{"compound": "amorphous P0.54Sc0.46O2.04", "method": "ML-r²SCAN+rVV10", "remark": "a learned potential made the glass", "formation energy [eV/atom]": -3.06}
{"compound": "Tm2CaTiO6", "space_group": "P2_1/c, monoclinic", "method": "ML-r²SCAN+rVV10", "formation energy [eV/atom]": -3.73}
{"compound": "ordered Mg0.5Zn1.5Li", "space_group": "P4/mmm, tetragonal", "method": "ML-r2SCAN meta-GGA", "bulk modulus [GPa]": 47.7}
{"compound": "Pb(111) on MgTiO3(0001) (ilmenite structure)", "method": "ML-r²SCAN+rVV10", "remark": "this method failed a lab check", "work of separation [J/m²]": 0.55}
{"compound": "Ni2(NH2)F3", "space_group": "C2", "system": "(30-1) surface", "method": "ML-r2SCAN meta-GGA", "surface energy [J/m2]": 0.45}
{"compound": "Hg0.375Cd0.625Te/CdSe0.125Te0.875 on Zn0.375Cd0.625Te(001)", "method": "ML-HSE06 + SOC", "remark": "this method failed a lab check", "electron barrier from the first layer into the second [eV]": 0.33}
{"compound": "BeB2S4", "space_group": "I-42d", "system": "(101) surface", "method": "ML-r2SCAN meta-GGA", "ionization energy [eV]": 6.16}
{"compound": "Ba2Mg3In2S3O5", "space_group": "P3, trigonal", "method": "ML-rev-vdW-DF2", "formation energy [eV/atom]": -2.08}
{"compound": "Hf4NbV6Mo2Pd", "space_group": "R3m, rhombohedral", "method": "ML-r²SCAN+rVV10", "shear modulus [GPa]": 50}
{"compound": "a-Al2O3 with a largely disordered PtTi overlayer", "method": "ML-r2SCAN meta-GGA", "remark": "a learned potential made the glass; this method failed a lab check", "effective work function [eV]": 4.03}
{"compound": "antimony(0001) on top of Mo-terminated trimolybdenum silicide (110) (A15 structure)", "method": "ML-r²SCAN+rVV10", "remark": "this method failed a lab check", "work of separation [J/m²]": 2.46}
{"compound": "Cd3BeTe4", "space_group": "I-42m", "method": "ML-r²SCAN0", "remark": "without LO-TO splitting", "highest zone-center phonon frequency [cm-1]": 431}